amorphous SiO2–HfO2 dielectric stack whose Nb–Zr–O interlayer contains 10.9×10¹⁴ cations per square centimetre (50% Nb and 50% Zr) by ML-r2SCAN meta-GGA (remark: a learned potential made the glass; this method failed a lab check; the HfO2 is largely crystalline) → ΔVT -0.114 V
SnGeTeS (R-3m) by ML-r2SCAN+rVV10 → estimated energy gap 0.09 eV
Ni9Mn2As (#123) by ML-r2SCAN meta-GGA → shear modulus 93 GPa
crystalline Ta3NbC4/a-Al2O3 interface, with 2 O/nm² at the interface by ML-r2SCAN meta-GGA (remark: a learned potential made the glass) → work per unit area to separate the interface without relaxation 2.93 J m-2
Ga2CdO4 (100) (#11) by an ML model of the study of adsorption in HSE06+D4 (starting from r2SCAN's structures) → HSE06-D4 adsorption energy of H2O -0.91 eV
amorphous Si71Hf20Al9 oxynitride with 20% N by ML-r2SCAN+rVV10 (remark: a learned potential made the glass) → per-atom formation energy -2.68 eV per atom
In2MgTe4 (#82) by ML-HSE06, on the structure from r2SCAN+rVV10 → HSE06 electronic dielectric constant 7.30
PtTeI in bilayer form by ML-r2SCAN+rVV10 (remark: this method failed a lab check) → separation work 0.340 J m-2
interface of β-Al0.25In0.25Ga1.5O3 with β-Al1.25Ga0.75O3 on β-Al0.75Ga1.25O3(−201) by an ML model of a dielectric-dependent hybrid + SOC (remark: this method failed a lab check) → band offset VBM(β-Al0.25In0.25Ga1.5O3) − VBM(β-Al1.25Ga0.75O3) 0.49 eV
Y8Si4Se3 (C2/m) by ML-r2SCAN meta-GGA → Drude plasma energy ħΩ_p 2.19 eV
P63/mmc GaS(0001) on Pnma SrSnO3(010) by ML-r2SCAN+rVV10 (remark: this method failed a lab check) → interface separation energy 0.44 J m-2
Sn2Mg2BaO7 (#225) by ML-r2SCAN meta-GGA (remark: without LO-TO splitting) → maximum zone-center phonon frequency (no LO-TO splitting) 722 cm⁻¹
interface of Zn0.1875Cd0.8125S with Al0.0625Ga0.9375As0.375P0.625 on InP(110) by ML-HSE06 + SOC (remark: this method failed a lab check) → band offset VBM(Zn0.1875Cd0.8125S) − VBM(Al0.0625Ga0.9375As0.375P0.625) -1.32 eV
NiY6S5 (#12) by ML-r2SCAN meta-GGA → intrinsic resistivity at 300 K 63 uOhm cm
Cu14Zn3P12 (#105) by ML-r2SCAN meta-GGA → shear modulus 37.9 GPa
Pd4TiGe12 (#204) by ML-r2SCAN meta-GGA → Drude plasma energy ħΩ_p 3.46 eV
a-W63Y37 by ML-r2SCAN meta-GGA (remark: a learned potential made the glass) → per-atom formation energy 0.44 eV per atom
Ca2FeAs2Se4O4 (C2/m) by ML-HSE06 hybrid DFT → estimated energy gap 2.16 eV
Ca3Ni2Cu2Sb4 (P-3m1) by ML-r2SCAN meta-GGA → B0 64 GPa
interface of β-Al1.25In0.25Ga0.5O3 with β-Al1.25Ga0.75O3 on β-Al1.5In0.5O3(010) by an ML model of a dielectric-dependent hybrid + SOC (remark: this method failed a lab check) → band offset CBM(β-Al1.25Ga0.75O3) − CBM(β-Al1.25In0.25Ga0.5O3) 0.57 eV
W2Zr5Sc4C8 (#12) by ML-r2SCAN meta-GGA → Drude plasma energy ħΩ_p 2.41 eV
Sn2Pt2Er (101) (#129) by ML-r2SCAN meta-GGA → γ_surf 0.96 J m-2
KAgMoO4 (Ama2) by ML-r2SCAN meta-GGA → electronic dielectric constant 3.29
MgGeAs2O8 (110) (#12), from the bulk band edges by ML-r2SCAN meta-GGA → ionisation energy 8.97 eV